Properties predicted by machine learning for materials that may not exist (not first-principles results).

Compound	Method	Remark	Estimated band gap energy by the Tauc method [eV]
amorphous Si14Se80S6	ML-r2SCAN with HSE06's shift	a learned potential made the glass; this method failed a lab check	1.64
amorphous Zr56Sb17Se22S5	ML-r2SCAN with HSE06's shift	a learned potential made the glass; this method failed a lab check	2.43
Al0.65Sr0.2Y0.15O1.4 glass	ML-r2SCAN with HSE06's shift	a learned potential made the glass; this method failed a lab check	5.50
amorphous Mo32Si29Ti25Zr14 oxide	ML-r2SCAN with HSE06's shift	a learned potential made the glass; this method failed a lab check	4.16